{"formula": "amorphous SiC₅.₂₆₇N₀.₄ (density 2.329 g/cm³)", "xc": "ML-r²SCAN+rVV10", "remark": "a learned potential made the glass", "formation energy relative to the pure elements [eV atom⁻¹]": 0.45}
{"formula": "Ti₃InCu₁₂W₁₀N₂", "sg": "P4/nmm, no. 129", "xc": "ML-r2SCAN meta-GGA", "estimated energy band gap [eV]": 0.00}
{"formula": "CaNiO2", "sg": "P-421m", "xc": "ML-r²SCAN+U and HSE06", "static relative permittivity": 12.2}
{"formula": "RbYTeSe (0001)", "sg": "R3m, no. 160", "case": "from the bulk band edges", "xc": "ML-r2SCAN meta-GGA", "ionization energy [eV]": 1.72}
{"formula": "LaBO₃", "sg": "Cmcm, no. 63", "case": "at 300 K", "xc": "ML-r2SCAN meta-GGA", "isotopically pure κph [W m-1 K-1]": 4.3}
{"formula": "TeMoO₆", "sg": "P3₁12, no. 151", "xc": "ML-r²SCAN+U", "bulk modulus K [GPa]": 82}
{"formula": "amorphous germanium-antimony-selenium-sulfur (26 at.% Ge, 44 at.% Sb, 18 at.% Se and 12 at.% S)", "xc": "ML-r²SCAN+rVV10", "remark": "a learned potential made the glass", "formation energy relative to the pure elements [eV atom⁻¹]": -0.01}
{"formula": "β-(Al₀.₇₅Ga₀.₂₅)₂O₃/β-Al₀.₅In₀.₂₅Ga₁.₂₅O₃, (001) orientation, at the in-plane lattice constant of β-Ga₂O₃", "xc": "an ML model of a dielectric-dependent hybrid + spin-orbit coupling", "remark": "this method failed a lab check", "conduction band discontinuity ΔEc (positive if higher in β-Al₀.₅In₀.₂₅Ga₁.₂₅O₃) [eV]": -1.07}
{"formula": "2L-CrPdAs₂Se₆", "xc": "ML-r²SCAN+rVV10", "remark": "this method failed a lab check", "separation energy per unit area [J m⁻²]": 0.349}
{"formula": "W₅Si₃ (110) [I4/mcm]/BaB₂O₄ (112̄0) [R3c]", "xc": "ML-r²SCAN+rVV10 with HSE06 band edges", "remark": "this method failed a lab check", "n-type barrier height [eV]": 2.13}
{"formula": "C₁₀H₂₀O₂Si", "sg": "P1̄, no. 2", "xc": "ML-HSE06 hybrid DFT", "electronic part of the relative permittivity (εel)": 2.40}
{"formula": "Sr12Ga7Ag2Te8Au5", "sg": "I4/mmm", "xc": "ML-r²SCAN+rVV10", "remark": "without LO-TO splitting", "highest Γ-point phonon frequency [cm⁻¹]": 221}
{"formula": "MnFeO3", "sg": "P21", "case": "(10-3) surface, from the bulk band edges", "xc": "ML-HSE06 hybrid DFT", "ionization energy [eV]": 6.77}
{"formula": "Ir", "sg": "Fm-3m", "case": "dilute Ga solute", "xc": "ML-r2SCAN meta-GGA", "impurity solution energy relative to its pure element [eV]": -0.46}
{"formula": "Cu₃Au (111) coating on diamond-type C (111)", "xc": "ML-r²SCAN+rVV10 with HSE06 band edges", "n-type barrier height [eV]": 3.82}
{"formula": "monolayer BiOBr on IrO2(110)", "xc": "ML-r²SCAN+rVV10 with HSE06 band edges", "remark": "this method failed a lab check", "n-type barrier height [eV]": 0.07}
{"formula": "C₈Cl₁₀Ag₂N₆O₄S", "sg": "C2/c, no. 15", "xc": "ML-r²SCAN+rVV10", "bulk modulus K [GPa]": 14.6}
{"formula": "PdMoF₆ (0 1 0)", "sg": "P1̄, no. 2", "case": "from the bulk band edges", "xc": "ML-HSE06 hybrid DFT", "ionization energy [eV]": 7.88}
{"formula": "Na₂SnGeO₅ (0 0 1)", "sg": "P4/nmm, no. 129", "case": "from the bulk band edges", "xc": "ML-r2SCAN meta-GGA", "ionization energy [eV]": 4.12}
{"formula": "Ge covered by amorphous Lu₂Zn₂O₅", "xc": "ML-r²SCAN with hybrid band edges", "remark": "a learned potential made the glass; this method failed a lab check", "conduction band offset (Lu₂Zn₂O₅ relative to Ge) [eV]": 1.50}
{"formula": "TlMg8Al11O24Se2", "sg": "P-4", "case": "(101) surface", "xc": "ML-r2SCAN meta-GGA", "E_surf [J m⁻²]": 1.42}
{"formula": "amorphous Te43Si39Ta18 oxide", "xc": "ML-r²SCAN with HSE06's shift", "remark": "a learned potential made the glass; this method failed a lab check", "estimated E_Tauc [eV]": 3.97}
{"formula": "TiPd₃Au₂ (1 1 8)", "sg": "I4/mmm, no. 139", "xc": "ML-r2SCAN meta-GGA", "E_vac − EF [eV]": 4.75}
{"formula": "Li3Y3HoF15", "sg": "P31m", "xc": "ML-HSE06 hybrid DFT", "remark": "4f levels left out", "estimated energy band gap [eV]": 9.73}
{"formula": "amorphous Ge29Se32S25Te14", "xc": "ML-r2SCAN meta-GGA", "remark": "a learned potential made the glass", "static dielectric constant ε0": 8.7}
{"formula": "amorphous La67Nb33 oxide", "xc": "ML-r²SCAN+rVV10", "remark": "a learned potential made the glass", "Young's modulus E [GPa]": 79}
{"formula": "Cu2HgHfTe4", "sg": "I-4", "case": "(100) surface", "xc": "ML-r2SCAN meta-GGA", "E_surf [J m⁻²]": 0.33}
{"formula": "PrH₂ (111) [Fm3̄m]/MgO (100) [Fm3̄m], coincidence cell 2", "xc": "ML-r²SCAN+rVV10 with HSE06 band edges", "remark": "this method failed a lab check; 4f levels left out", "n-type barrier height [eV]": 2.62}
{"formula": "MgGeO₃ (1 0 1̄)", "sg": "C2/c, no. 15", "xc": "ML-r²SCAN+rVV10", "E_surf [J m⁻²]": 1.31}
{"formula": "MgTe", "sg": "F-43m", "case": "interstitial Mg, in the growth that favours it most", "xc": "ML-r²SCAN+rVV10 with HSE06 band edges", "remark": "further charges may be stable", "formation energy for EF in the middle of the band gap [eV]": 0.82}
{"formula": "RbNa₃Ca₄Br₁₂", "sg": "Im3̄, no. 204", "xc": "ML-HSE06 hybrid DFT", "estimated energy band gap [eV]": 5.69}
{"formula": "Ag2SnGeS4", "sg": "Pmn21", "case": "Sb on Sn's site", "xc": "ML-DD-RSH-CAM", "remark": "further charges may be stable", "(-/0) charge transition level above the VBM [eV]": 1.81}